Surrogate-model predictions

Compound, Symmetry, System, Functional, Migration barrier [eV]
diamond-cubic silicon, -, "V_Si-mediated Mn_Si diffusion, neutral charge state", ML-predicted DFT-HSE06, 1.37
4H-silicon carbide, -, "Ti diffusing interstitially, 4+ charge state", ML-DFT-HSE06, 2.49
monoclinic hafnia, -, "Pd diffusing interstitially, 2+ charge state", surrogate DFT-r2SCAN, 3.62
TiSi2, Fddd, "C migration by the vacancy mechanism, C54, on Si's site, paired with a vacancy of Si", estimated DFT-r2SCAN, 1.05
zinc-blende ZnTe, -, "I diffusing interstitially, 1+ charge state", ML-predicted DFT-HSE06, 0.99
ZnO, P63mc, "Y migration by the vacancy mechanism, wurtzite, on Zn's site, paired with a vacancy of Zn, charge -1", estimated DFT-HSE06, 1.46
tetragonal zirconium dioxide, -, "Au diffusing interstitially, 1- charge state", ML-DFT-r2SCAN, 1.31
zinc-blende aluminum arsenide, -, "Si diffusing interstitially, 1+ charge state", ML-estimated DFT-HSE06, 1.09
orthorhombic disilicon dinitride oxide, -, "Sc diffusing interstitially, 3+ charge state", ML-predicted DFT-r2SCAN, 1.06
zinc-blende gallium(III) arsenide, -, "Cd diffusing interstitially, 2+ charge state", estimated DFT-r2SCAN, 0.63
ordered ferroelectric HZO, -, "Fe diffusing interstitially, 1+ charge state", ML-predicted DFT-r2SCAN, 1.9
YOF, R-3m, "S migration by the interstitial mechanism, rhombohedral, charge -2", estimated DFT-r2SCAN, 1.55
AlN, P63mc, "Cr migration by the interstitial mechanism, wurtzite, charge +2", ML-estimated DFT-r2SCAN, 2.43
hexagonal boron nitride, -, "Y diffusing interstitially, 3+ charge state", ML-predicted DFT-HSE06, 0.83
zircon-type ZrSiO4, -, "V_O-mediated I_O diffusion, 1+ charge state", ML-DFT-r2SCAN, 3.89
anatase titania, -, "Mo diffusing interstitially, 6+ charge state", surrogate DFT-HSE06, 2.33